# ML estimates (not simulated directly)

Calculations on Ba₄Li₃Nb₇O₂₃ [P1̄] with ML-r²SCAN yield a predicted E_gap of 3.43 eV. Calculations on DyZrSb [I4/mmm] with ML-r2SCAN+rVV10 yield a bulk modulus B_0 of 89 GPa. Calculations on BaMgS2 [Pnma] with ML-r2SCAN+rVV10 yield a shear modulus of 25.6 GPa. Calculations on the junction between LaIn₀.₇₅Sc₀.₂₅O₃ and Pb₀.₅Sr₀.₅ZrO₃ on a (001) CaZrO₃ substrate with an ML model of a dielectric-dependent hybrid+SOC (remark: this method failed a lab check) yield a valence band offset ΔE_v (positive if lower in Sr₀.₅Pb₀.₅ZrO₃) of -0.69 eV. Calculations on the junction between InP and In₀.₁₂₅Ga₀.₈₇₅As₀.₄₃₇₅Sb₀.₅₆₂₅ on a (110) InP substrate with ML-HSE06+SOC (remark: this method failed a lab check) yield a valence band offset ΔE_v (positive if lower in In₀.₁₂₅Ga₀.₈₇₅As₀.₄₃₇₅Sb₀.₅₆₂₅) of -0.95 eV. Calculations on ZrAsN [Cmcm] with ML-r²SCAN yield a bulk modulus B_0 of 116 GPa. Calculations on melt-quenched amorphous Si₀.₉₆Zr₀.₀₄O₁.₁₂₈N₀.₅₈₁ with ML-r2SCAN with HSE06's shift (remark: a learned potential made the glass; this method failed a lab check) yield a predicted band gap energy by the Tauc method of 4.41 eV. With ML-r2SCAN+rVV10, we obtain for F4̄3m BeS (110) with a Pnnm InS (010) overlayer (remark: this method failed a lab check) an interfacial work of separation of 0.51 J/m². With ML-r2SCAN with HSE06 band edges, we obtain for Na at the Sn position in orthorhombic dicalcium stannide (in the growth that favours it most) (remark: further charges may be stable) a defect formation enthalpy with the Fermi energy at midgap of 0.78 eV. With ML-HSE, we obtain for Al at the Mg position in ordered MgSe₀.₅S₀.₅ [P3m1] (remark: further charges may be stable) a (0/+) charge transition level above the VBM of 3.68 eV. With ML-r²SCAN, we obtain for the (331) LiTaIr₂ surface [Fm3̄m] an E_vac − E_F of 4.18 eV. Calculations on the junction between Y₀.₅Bi₀.₅Ga₀.₂₅Lu₀.₇₅O₃ and Ba₀.₅Pb₀.₅Sn₀.₂₅Ti₀.₇₅O₃ on a (001) K₀.₅Na₀.₅NbO₃ substrate with an ML model of a dielectric-dependent hybrid+SOC (remark: this method failed a lab check) yield a conduction band offset ΔE_c (positive if lower in Y₀.₅Bi₀.₅Ga₀.₂₅Lu₀.₇₅O₃) of -1.85 eV. Calculations on PbHS [P2₁/c] with ML-r2SCAN+rVV10 yield a predicted E_gap of 1.68 eV. Calculations on Sc₂RuSn [Fm3̄m] with ML-r²SCAN yield an ω_p of 3.68 eV. Calculations on melt-quenched amorphous (SiO₂)₀.₇₃₄(La₂O₃)₀.₁₅₈(P₂O₅)₀.₁₀₈ with ML-r²SCAN (remark: a learned potential made the glass) yield a dielectric constant κ (static) of 7.9. Calculations on HoPt₂Si [P6₃/mmc] with ML-PBEsol+SOC yield a bulk resistivity at room temperature of 24.6 μΩ·cm.